Calculated results with some random noise added

We ran approximate HSE06 on Y on the Hf sublattice and Ti on the Hf sublattice side by side in HfO2 (Pca21) and found that its binding energy with pair and constituents neutral is 0.63 eV.